Estimated by a model fitted to DFT

According to ML-HSE06 hybrid DFT, the complex formed by a Cu interstitial defect and a vacant Hf site in monoclinic hafnium oxide (remark: shallow levels aren't counted) has a trap level E_t − E_v (-1/+1) of 1.42 eV.